crystal; functional; remark; Schottky barrier to the conduction band [eV]
P-3m1 Ta2C(0001) on Pnma SrCaGe(001); ML-r2SCAN+rVV10 with HSE06 band edges; this method failed a lab check; 0.44